Properties predicted by machine learning for known or invented materials.

bilayer PdPS was studied in ML-r2SCAN+rVV10 (remark: this method failed a lab check), where its work of separation equals 0.440 J/m².

Within ML-r2SCAN+rVV10, bilayer SiAs2 (remark: this method failed a lab check) is found to have a work of separation of 0.291 J/m².